Nb2CuIr3Pd (C2/m); ML-r2SCAN; optical reflectivity R at 550 nm: 58 %
Fe₂Ni₃Ag (P4/mmm); ML-r2SCAN; optical reflectivity R at 550 nm: 62 %
LaBi2Te3 (P-3m1); ML-r2SCAN+rVV10; optical reflectivity R at 550 nm: 50 %
Sr₂Mn₂Ga₂Hg₉Au₉ (R3̄m); ML-r2SCAN; optical reflectivity R at 550 nm: 64 %
Mg₂TiRh₄Ge (P4/mmm); ML-r2SCAN; optical reflectivity R at 550 nm: 50 %
CaNi₂Sn₂ (C2/c); ML-r2SCAN; optical reflectivity R at 550 nm: 48 %
Y2Rh2B2SeN (P4mm); ML-r2SCAN; optical reflectivity R at 550 nm: 37 %
YPtPd (Cmcm); ML-r2SCAN; optical reflectivity R at 550 nm: 49 %
Au₂Ga₃ (P6/mmm); ML-r2SCAN; optical reflectivity R at 550 nm: 72 %
Zr₆CuTe (C2/m); ML-r2SCAN; optical reflectivity R at 550 nm: 55 %
SrRhO₃ (I4mm); ML-r2SCAN; optical reflectivity R at 550 nm: 32 %
V₃In₅CuPd₉Pt₁₂ (Pmn2₁); ML-r2SCAN; optical reflectivity R at 550 nm: 64 %
Ti₃SbTe₃ (P4̄m2); ML-r2SCAN+rVV10; optical reflectivity R at 550 nm: 40 %
Y₂Ru₃Al (P6₃/mmc); ML-r2SCAN; optical reflectivity R at 550 nm: 58 %
PrZr2ZnNi3 (I4/m); ML-r2SCAN; optical reflectivity R at 550 nm: 54 %
Sc₂Rh₃Al₂ (R3̄m); ML-r2SCAN; optical reflectivity R at 550 nm: 51 %
Sc₄AuSiN₂ (P6̄m2); ML-r2SCAN; optical reflectivity R at 550 nm: 47 %
La₃As₉Ge₂ (Immm); ML-r2SCAN; optical reflectivity R at 550 nm: 48 %
Cr₃Ni₂IrGa₃ (P6̄2m); ML-r2SCAN; optical reflectivity R at 550 nm: 49 %
Li₂Zr₁₄Zn₂₁Fe₇ (I4/mmm); ML-r2SCAN; optical reflectivity R at 550 nm: 56 %
Ti₁₂GaCo₂N₅ (P3̄m1); ML-r2SCAN; optical reflectivity R at 550 nm: 51 %
Ti2PdAu5 (Pbam); ML-r2SCAN; optical reflectivity R at 550 nm: 50 %
Pd2PtIn (I4/mmm); ML-r2SCAN; optical reflectivity R at 550 nm: 61 %
V₃Rh₄Ga (P2₁); ML-r2SCAN; optical reflectivity R at 550 nm: 61 %